Output of a DFT surrogate for known or invented materials.

Nd8Cu7O19 (P-1)
functional: ML-r²SCAN+U
remark: 4f moments left out
largest atomic moment: 0.63 μB

Y₃Co (Pnma, no. 62)
functional: ML-r2SCAN
resistivity times mean free path along best axis: 31.7 ×10⁻¹⁶ Ω m²

Rb₂Zr(PO₄)₂ (P3̄, no. 147)
functional: ML-r2SCAN
hole mass (along c): 15.6 m_e

NiCr3P6Ir2O24 (P1)
functional: ML-HSE06
estimated band gap with spin-orbit coupling: 1.34 eV

Y₂CrSi₂ (C2/m, no. 12)
functional: ML-r2SCAN
states at the Fermi level: 0.367 per eV per atom

NbSb₂Cr₂S₆ (C2/m, no. 12)
functional: ML-r2SCAN
vibrational free energy (100 K): 34.8 meV/atom

ThCu₂ (Fd3̄m, no. 227)
functional: ML-r2SCAN
elastic constant (C11): 149 GPa

Hf₆RhZn₂ (P6̄2m, no. 189)
functional: ML-r2SCAN
states at Fermi level: 1.02 per eV per atom